Estimates for ideal, clean interfaces

Q: What does ML-predicted r2SCAN+rVV10 give for a film of Os (0001) (P6_3/mmc) on Sc5Si3 (0001) (P6_3/mcm)?
A: The separation work is 3.8 J m-2.

Q: What does ML-predicted r2SCAN+rVV10 give for a film of PdAs2 (111) (Pa-3) on TiAl (001) (P4/mmm)?
A: The separation work is 4 J m-2.

Q: What does ML-predicted r2SCAN+rVV10 give for Fm-3m Ni(111) on F-43m AlSb(111)A (remark: this method failed a lab check: work of separation)?
A: The separation work is 2.5 J m-2.

Task: estimate the ML-predicted r2SCAN+rVV10 result for a film of LaSn3 (100) (Pm-3m) on CoPt (101) (P4/mmm).
Answer: separation work 2.8 J m-2

Task: estimate the ML-predicted r2SCAN+rVV10 result for a film of RbLaO2 (0001) (R-3m) on LaCuO2 (11-20) (R-3m).
Answer: separation work 0.4 J m-2

Q: What does ML-predicted r2SCAN+rVV10 give for a film of Ti2O3 (01-12) (R-3c) on GaP (110) (F-43m) (remark: this method failed a lab check: work of separation)?
A: The separation work is 0.8 J m-2.

Q: What does ML-predicted r2SCAN+rVV10 give for Ni (111) on a SrF2 (111) substrate (remark: this method failed a lab check: a work of adhesion's change between two substrates)?
A: The ideal work of separation (W_sep) is 0.5 J m-2.

Task: estimate the ML-predicted r2SCAN+rVV10 result for a film of FePt (100) (P4/mmm) on TiSi (001) (Pnma).
Answer: separation work 3.6 J m-2

Task: estimate the ML-predicted r2SCAN+rVV10 result for P4/mmm MnAl(001) on Fm-3m Pt(111).
Answer: separation work 5.1 J m-2

Q: What does ML-predicted r2SCAN+rVV10 give for a film of K2Te (110) (Fm-3m) on CuGaS2 (101) (I-42d)?
A: The separation work is 0.7 J m-2.

Task: estimate the ML-predicted r2SCAN+rVV10 result for Pb (001) on a HfC (001) substrate (remark: this method has passed no lab check, and failed one on pairs that react).
Answer: ideal work of separation (W_sep) 1 J m-2

Task: estimate the ML-predicted r2SCAN+rVV10 result for a film of TbHg (100) (Pm-3m) on Nb21S8 (110) (I4/m).
Answer: separation work 3.1 J m-2